Values estimated by a neural network (not calculations)

ML-HSE06 gives ordered Ga$_{0.5}$Al$_{0.5}$Sb (I$\bar{4}$2d) a predicted band gap of 1.40 eV. ML-HSE06 predicts that cesium potassium thallium iodide (CsK$_{2}$Tl$_{3}$I$_{6}$) (C2/m) has a predicted band gap of 3.78 eV. ML-HSE06 predicts that ordered Mg$_{0.25}$Cd$_{0.75}$Br$_{2}$ (R$\bar{3}$m) has a predicted band gap of 4.06 eV. ML-HSE06 gives lithium bismuth copper oxide (LiBiCu$_{2}$O$_{4}$) (P4/nmm) a predicted band gap of 2.66 eV. ML-HSE06+D3 gives N$_{7}$H$_{32}$SbTe$_{4}$Cl$_{24}$ (P$\bar{4}$3m) a predicted band gap of 2.79 eV. ML-HSE06 gives Sr2LaTaO6 (P21/c) a predicted band gap of 5.34 eV. ML-HSE06 predicts that iridium indium bromide (IrIn$_{2}$Br$_{4}$) (Fddd) has a predicted band gap of 1.25 eV. ML-HSE06 gives Li3TmS3 (R-3) (remark: 4f levels left out) a predicted band gap of 4.03 eV. ML-HSE06 gives ordered InSi$_{0.5}$Ge$_{0.5}$S$_{3}$ (P2$_{1}$/m) a predicted band gap of 2.04 eV. ML-HSE06 predicts that BaReO3 (P2) has a predicted band gap of 2.12 eV. ML-HSE06 gives Sn$_{7}$Ba$_{16}$CS$_{32}$ (P1) a predicted band gap of 2.95 eV. ML-HSE06 gives In$_{5}$LiSrBa$_{2}$As$_{6}$ (P$\bar{1}$) a predicted band gap of 0.89 eV.